A fitted model's guesses:

ML-r2SCAN+rVV10 run on AgMgGaTe3 (space group Cm) finished: bulk over shear modulus = 2.99